{"compound": "NiW2Zr", "space_group": "Cmcm", "method": "ML-r²SCAN", "imaginary part of the dielectric constant due to interband transitions at 0.75 eV": 57}